Estimated by a model fitted to DFT

ML-predicted r²SCAN+rVV10 predicts that I4/mcm Cr5B3(112) on F-43m ScPdSb(110) (remark: this method failed a lab check: work of separation) has a separation work of 3 J m-2.
ML-predicted r²SCAN+rVV10 predicts that a Pd2Si(11-21)/CoF2(101) junction (remark: this method failed a lab check: work of separation) has a separation work of 0.9 J m-2.
ML-predicted r²SCAN+rVV10 gives a Pd4S(100)/ScAl3(111) junction a separation work of 4.3 J m-2.
ML-predicted r²SCAN+rVV10 predicts that an YGe3(010)/LiF(100) junction (remark: this method failed a lab check: work of separation) has a separation work of 0.8 J m-2.
ML-predicted r²SCAN+rVV10 predicts that a tetragonal YSi2(103)/InGaZnO4(11-20) junction (remark: this method failed a lab check: work of separation) has a separation work of 1.5 J m-2.
ML-predicted r²SCAN+rVV10 predicts that Al3Sc(111)/LaPO4(001) (remark: this method failed a lab check: a work of adhesion's change between two substrates) has an ideal work of separation (W_sep) of 0.8 J m-2.
ML-predicted r²SCAN+rVV10 predicts that a PtSi(101)/NbSi2(0001) junction has a separation work of 3.4 J m-2.
ML-predicted r²SCAN+rVV10 predicts that P21/m ZrSe3(001) on Fm-3m ScN(100) has a separation work of 0.6 J m-2.
ML-predicted r²SCAN+rVV10 predicts that a Ca(100)/GaAs(100) junction (remark: this method failed a lab check: work of separation) has a separation work of 3.2 J m-2.
ML-predicted r²SCAN+rVV10 predicts that a MgPd(110)/BeTe(110) junction (remark: this method failed a lab check: work of separation) has a separation work of 1.1 J m-2.
ML-predicted r²SCAN+rVV10 gives TiN(001) on MgSiN2(100) (β-NaFeO2 structure) (remark: this method failed its lab check) an ideal work of separation (W_sep) of 1.5 J m-2.
ML-predicted r²SCAN+rVV10 predicts that a Ni2Si(100)/Ti2AlN(0001) junction has a separation work of 4.9 J m-2.
ML-predicted r²SCAN+rVV10 predicts that a Mo2N(100)/NiSi2(110) junction has a separation work of 2.9 J m-2.
ML-predicted r²SCAN+rVV10 gives P-6m2 MoP(10-10) on P-4m2 HgCdTe2(100) [zincblende (110)] (remark: this method failed a lab check: work of separation) a separation work of 0.8 J m-2.
ML-predicted r²SCAN+rVV10 gives F-43m GaAs(110) on Fd-3m Si(100) a separation work of 1.8 J m-2.
ML-predicted r²SCAN+rVV10 predicts that a KH(110)/ThO2(110) junction has a separation work of 1.1 J m-2.
ML-predicted r²SCAN+rVV10 gives a WSi2(110)/YB2(10-10) junction a separation work of 4.6 J m-2.
ML-predicted r²SCAN+rVV10 predicts that a Ti3Al(10-10)/YScO3(110) junction (remark: this method failed a lab check: work of separation) has a separation work of 2.5 J m-2.
ML-predicted r²SCAN+rVV10 gives a SrTl(110)/Ba3SnO(110) junction a separation work of 0.7 J m-2.
ML-predicted r²SCAN+rVV10 gives a Pd(100)/Cr(111) junction a separation work of 4.6 J m-2.
ML-predicted r²SCAN+rVV10 predicts that a Ti3Se4(10-10)/Ni3C(01-12) junction has a separation work of 2.2 J m-2.
ML-predicted r²SCAN+rVV10 gives a HoHg(100)/Ga(111) junction a separation work of 2.7 J m-2.
ML-predicted r²SCAN+rVV10 predicts that a CaGa4O7(110)/InF3(11-20) junction has a separation work of 2 J m-2.
ML-predicted r²SCAN+rVV10 predicts that a Cu(100)/SrHfO3(010) junction (remark: this method failed a lab check: work of separation) has a separation work of 1.4 J m-2.